Neural-network predictions for real and hypothetical materials (not calculations):

wurtz-stannite CdCu<sub>2</sub>Se<sub>4</sub>Si, N on the Se site, at the chemical potential limit most favorable to the defect / ML-r2SCAN with HSE06 band edges (remark: further charges may be stable) / midgap formation energy: 2.56 eV
BaGe<sub>4</sub>Rh<sub>2</sub>S<sub>6</sub> (Pbca), Cl on the S site, at the chemical potential limit most favorable to the defect / ML-r2SCAN with HSE06 band edges (remark: further charges may be stable) / midgap formation energy: 0.81 eV
Ba<sub>2</sub>MoO<sub>6</sub>Zn(111) slab (Fm-3m) / ML-r2SCAN / surface energy: 0.95 J/m²
Ga<sub>9</sub>Rh<sub>3</sub>Zn<sub>2</sub>(151) slab (Cmcm) / ML-r2SCAN / surface energy: 1.13 J/m²
ordered Ba<sub>0.25</sub>Sr<sub>0.75</sub>F<sub>2</sub> (Pm-3m), O on the F site / ML-HSE06 (remark: further charges may be stable) / (1+/0) CTL above the VBM: 1.70 eV
amorphous Si72Al14Zr7K7 oxide / ML-r2SCAN+rVV10 (remark: a learned potential made the glass) / Young's modulus: 63 GPa
MgHfTeO6 (P-31c) / ML-r2SCAN+rVV10, quasi-harmonic to first order / r2SCAN-calculated average linear thermal expansivity at room temperature: 8.2 ppm/K
amorphous 61.3Al<sub>2</sub>O<sub>3</sub>–22.6ZrO<sub>2</sub>–16.1SiO<sub>2</sub> (mol%) / ML-r2SCAN with HSE06's shift (remark: a learned potential made the glass; this method failed a lab check) / predicted Tauc optical gap: 5.66 eV
Be<sub>5</sub>CdMo<sub>2</sub>O<sub>8</sub>S<sub>2</sub>(001) slab (Pnma), from the bulk band edges / ML-r2SCAN / ionization potential (IP): 5.11 eV
BBiCaO<sub>4</sub> (Pnma) / ML-r2SCAN+rVV10 / formation energy: -2.50 eV/atom
Br<sub>32</sub>Cd<sub>11</sub>RuTl<sub>8</sub>(10-1) slab (P1) / ML-r2SCAN / surface energy: 0.13 J/m²
GeSi11C12 (P-4m2) / ML-HSE06 / predicted VBM–CBM gap: 2.30 eV